Learned estimates of DFT results for known or invented materials (not first-principles results).

ML-r2SCAN+rVV10 run on R-3m CsICl2(01-12) on P63/mmc Ru(10-10) finished: shortest distance across = 2.3 Å
ML-r2SCAN+rVV10 run on Cu3TaSe4 (110) (P-43m) covered by Pd (100) (Fm-3m) finished: shortest distance across = 2.4 Å
ML-r2SCAN+rVV10 run on LiRhO2 (0001) (R-3m) covered by Mo3Ge (111) (Pm-3n) finished: shortest distance across = 2.1 Å
ML-r2SCAN+rVV10 run on Te (10-10) (P3_121) covered by LiC (011) (Immm) finished: shortest distance across = 2.8 Å
ML-r2SCAN+rVV10 run on La2O3 (0001) (P-3m1) covered by MgTe (11-20) (P6_3mc) finished: shortest distance across = 2.0 Å
ML-r2SCAN+rVV10 run on NbN (100) (Fm-3m) covered by CdSe (110) (F-43m) finished: shortest distance across = 2.7 Å
ML-r2SCAN+rVV10 run on GaAs (111)B (F-43m) covered by Ti3Al (0001) (P6_3/mmc) finished: shortest distance across = 2.5 Å
ML-r2SCAN+rVV10 run on Im-3m K(110) on Ia-3 Lu2O3(110) finished: shortest distance across = 2.6 Å
ML-r2SCAN+rVV10 run on Pm-3m TmMg(100) on Pnnm FeSe2(001) finished: shortest distance across = 2.6 Å
ML-r2SCAN+rVV10 run on SrHfO3 (010) (Pnma) covered by 4H SiC (0001)A finished: shortest distance across = 1.7 Å
ML-r2SCAN+rVV10 run on SnSe (100) (Pnma) covered by YNbO4 (010) (C2/c) finished: shortest distance across = 2.9 Å
ML-r2SCAN+rVV10 run on GeO2 (10-11) (P3_121) covered by CaSb2O6 (10-12) (P-31m) finished: shortest distance across = 1.8 Å